Machine-learning estimates, not calculations

Task: estimate the surrogate r2SCAN+rVV10 result for I4/mmm NbPd3(101) on Pm-3n V3Sn(110).
Answer: interface separation energy 5.5 J/m²

Task: estimate the surrogate r2SCAN+rVV10 result for NbB(010) grown on Pm(0001).
Answer: interface separation energy 3.2 J/m²

Task: estimate the surrogate r2SCAN+rVV10 result for Al₄CO₄(110) grown on BeO(101̄0).
Answer: interface separation energy 1.4 J/m²

Q: What does surrogate r2SCAN+rVV10 give for Th(111) grown on bcc W(110)?
A: The interface separation energy is 3.8 J/m².

Task: estimate the surrogate r2SCAN+rVV10 result for Bi(011̄2) grown on IrSb₃(110) (remark: this method failed a lab check: work of separation).
Answer: interface separation energy 1.1 J/m²

Q: What does surrogate r2SCAN+rVV10 give for Pnnm RuSb2(110) on P-1 CaGe2O5(100)?
A: The interface separation energy is 0.5 J/m².

Q: What does surrogate r2SCAN+rVV10 give for R-3m CaGa2As2(10-14) on Pnma TlAgTe(100)?
A: The interface separation energy is 0.6 J/m².

Q: What does surrogate r2SCAN+rVV10 give for SrSn(001) grown on TeO₂(101) (remark: this method failed a lab check: work of separation)?
A: The interface separation energy is 1.4 J/m².

Task: estimate the surrogate r2SCAN+rVV10 result for AlInP₂(112) [zincblende (110)] grown on LiBr(100).
Answer: interface separation energy 0.3 J/m²

Task: estimate the surrogate r2SCAN+rVV10 result for Ta(110) on Si₃N₄(101̄0) (α-silicon nitride type) (remark: this method failed its lab check).
Answer: work of interfacial separation per unit area 3.4 J/m²

Task: estimate the surrogate r2SCAN+rVV10 result for HoTl(100) grown on ZnTiO₃(101̄4) (remark: this method failed a lab check: work of separation).
Answer: interface separation energy 2.9 J/m²

Q: What does surrogate r2SCAN+rVV10 give for ErMg(100) grown on NaF(100) (remark: this method failed a lab check: work of separation)?
A: The interface separation energy is 0.5 J/m².

Q: What does surrogate r2SCAN+rVV10 give for Ta₂Si(112) grown on Ni₃Si(111)?
A: The interface separation energy is 4.6 J/m².

Q: What does surrogate r2SCAN+rVV10 give for I4/mmm Y2BiO2(001) on Im-3m V(110)?
A: The interface separation energy is 2.9 J/m².

Task: estimate the surrogate r2SCAN+rVV10 result for Ta₄AlC₃(0001) grown on Sr(101̄1).
Answer: interface separation energy 2 J/m²

Task: estimate the surrogate r2SCAN+rVV10 result for Ag₂ZnSiS₄(010) grown on K₂Se₃(110).
Answer: interface separation energy 0.6 J/m²

Task: estimate the surrogate r2SCAN+rVV10 result for PdHg(101) grown on Cu₂MgSiS₄(110) (remark: this method failed a lab check: work of separation).
Answer: interface separation energy 0.7 J/m²

Task: estimate the surrogate r2SCAN+rVV10 result for ZrH₂(101) grown on Gd₃GaO₆(110) (remark: this method failed a lab check: work of separation).
Answer: interface separation energy 1.2 J/m²

Task: estimate the surrogate r2SCAN+rVV10 result for Cu(111) on Ti-terminated 211 MAX-structured Ti₂AlN(0001) (remark: this method has passed no lab check, and failed one on pairs that react).
Answer: work of interfacial separation per unit area 4.5 J/m²

Q: What does surrogate r2SCAN+rVV10 give for Mo₅Ge₃(100) grown on SrO(100) (remark: this method failed a lab check: work of separation)?
A: The interface separation energy is 1.7 J/m².

Q: What does surrogate r2SCAN+rVV10 give for CoGe₂(111) grown on NbIr₃(110)?
A: The interface separation energy is 3.9 J/m².

Q: What does surrogate r2SCAN+rVV10 give for CoAl(110) on rock salt-structured ScN(001) (remark: this method failed its lab check)?
A: The work of interfacial separation per unit area is 1.7 J/m².

Task: estimate the surrogate r2SCAN+rVV10 result for Im-3m W(100) on I4/mcm Hf2Ge(101).
Answer: interface separation energy 5 J/m²

Task: estimate the surrogate r2SCAN+rVV10 result for P42/nmc ZrO2(101) on P63/mmc InSe(0001).
Answer: interface separation energy 0.3 J/m²

Q: What does surrogate r2SCAN+rVV10 give for WC(101̄0) grown on Co₃O₄(100) (remark: this method failed a lab check: work of separation)?
A: The interface separation energy is 3 J/m².

Q: What does surrogate r2SCAN+rVV10 give for TiN(100) grown on LiPb(112̄0)?
A: The interface separation energy is 0.9 J/m².

Task: estimate the surrogate r2SCAN+rVV10 result for YZn(111) grown on Ca₂PI(0001) (remark: this method failed a lab check: work of separation).
Answer: interface separation energy 0.6 J/m²

Task: estimate the surrogate r2SCAN+rVV10 result for Cu₃Sn(100) grown on TiRe(110).
Answer: interface separation energy 3.6 J/m²

Task: estimate the surrogate r2SCAN+rVV10 result for RuAl(110) on Fe2P-structured Pd₂Si(101̄1) (remark: this method has passed no lab check, and failed one on pairs that react).
Answer: work of interfacial separation per unit area 3.4 J/m²

Q: What does surrogate r2SCAN+rVV10 give for HfRu(110) grown on ZrTe₃(001)?
A: The interface separation energy is 1.8 J/m².

Q: What does surrogate r2SCAN+rVV10 give for BaGeF₆(112̄0) grown on hexagonal CdS(101̄0)?
A: The interface separation energy is 0.3 J/m².

Q: What does surrogate r2SCAN+rVV10 give for WC(112̄0) grown on Mg₄Ta₂O₉(0001) (remark: this method failed a lab check: work of separation)?
A: The interface separation energy is 1.5 J/m².